Estimates, from a fitted model

Each compound, then its ML-estimated bandgap [eV]
orthorhombic KNbS2O7 (Cmc2_1) | 3.74
As4Pb9S14.7Se0.3 | 1.57
Sn0.3Ge0.7Se | 1.00
Au(GaSe2)3 | 1.78
CuBr1.88I0.12 | 1.48
La2NiIrO6 | 0.40
TiCuO3 | 2.52
Y2Fe2Ag2S3Se4 | 0.94
MgTi1.8Fe0.2O4 | 1.28
K3GdAs2O8 | 5.11
CdIn4Se7 | 1.72
CsCr0.01Sm0.99ZnTe3 | 1.65
AgInSe1.02S0.98 | 1.60
TlF0.99I0.01 | 3.74
P0.6As1.4Se3 | 2.02
ZnTeO4 | 3.30